| Crystal | Space group | Case | Theory | E_form [eV] |
|---|---|---|---|---|
| Al2CdTe4 | I41/a, No. 88 | neutral missing Al atom (v_Al), under aluminum-rich conditions | ML-DFT (r2SCAN) | 3.26 |
| K3MgTiBr9 | P63, No. 173 | neutral missing Br atom (v_Br), under bromine-rich conditions | ML-DFT (r2SCAN) | 2.02 |
| BaCdP4O12 | P21/c, No. 14 | neutral missing P atom (v_P), under phosphorus-rich conditions | ML-DFT (r2SCAN) | 11.03 |
| AlSn2AsO6 | P-42m | neutral O vacancy, O-rich | ML-DFT (r2SCAN) | 3.44 |
| NbVRu | P4/nmm, No. 129 | neutral missing Ru atom (Va_Ru), under ruthenium-rich conditions | ML-DFT (r2SCAN) | 2.76 |
| NbPd4Zn5 | P4/mmm, No. 123 | neutral missing Zn atom (v_Zn), under zinc-rich conditions | ML-DFT (r2SCAN) | 1.47 |
| Mg4Sc6ZnS14 | Pnma | neutral S vacancy, S-rich | ML-HSE06+D3 | 4.24 |
| BaGe5 | P6/mmm | neutral Ba vacancy, Ba-rich | ML-DFT (r2SCAN) | 2.82 |
| NaAlC4N4 | P-43m, No. 215 | neutral missing Na atom (v_Na), under sodium-rich conditions | ML-DFT (r2SCAN) | 6.03 |
| Ni3GeO2(AsO4)2 | P21/m, No. 11 | neutral missing O atom (v_O), under oxygen-rich conditions | ML-DFT (r2SCAN) | 2.34 |
| La5O2NS4 | C2/m | neutral S vacancy, S-rich | ML-DFT (r2SCAN) | 4.60 |
| Hf3MoN6 | P-62m, No. 189 | neutral missing N atom (v_N), under nitrogen-rich conditions | ML-DFT (r2SCAN) | 1.12 |
| LiCaCuS2 | P3m1, No. 156 | neutral missing Cu atom (v_Cu), under copper-rich conditions | ML-r²SCAN+rVV10 | 0.33 |
| AlZr7N8 | Fm-3m, No. 225 | neutral missing N atom (v_N), under nitrogen-rich conditions | ML-DFT (r2SCAN) | 3.09 |
| TiVInC | P-6m2 | neutral C vacancy, C-rich | ML-DFT (PBEsol) | 3.17 |
| Y3ZrCo5Ge5 | Pnma | neutral Ge vacancy, Ge-rich | ML-DFT (r2SCAN) | 3.05 |
| Cu2TiPo3 | C2/m, No. 12 | neutral missing Po atom (v_Po), under polonium-rich conditions | ML-DFT (r2SCAN) | 2.17 |
| Ta3MoFe8 | R3m, No. 160 | neutral missing Fe atom (v_Fe), under iron-rich conditions | ML-DFT (r2SCAN) | 2.39 |
| La2CuCoO5 | Cmc21, No. 36 | neutral missing O atom (v_O), under oxygen-rich conditions | ML-DFT (r2SCAN) | 3.13 |
| Cu3VO3 | C2/m, No. 12 | neutral missing vanadium atom (Va_V), under vanadium-rich conditions | ML-r²SCAN+U | 4.32 |
| Sr3AlTe4Br | I4/mcm, No. 140 | neutral missing Br atom (v_Br), under bromine-rich conditions | ML-r²SCAN+rVV10 | 4.07 |
| TlCsTe | Pnma, No. 62 | neutral missing Tl atom (v_Tl), under thallium-rich conditions | ML-r²SCAN+rVV10 | 1.25 |
| Rb8ReF6 | I4/mmm | neutral F vacancy, F-rich | ML-r²SCAN+rVV10 | 6.17 |
| HfGeS4 | C2/m, No. 12 | neutral missing Hf atom (v_Hf), under hafnium-rich conditions | ML-r²SCAN+rVV10 | 7.73 |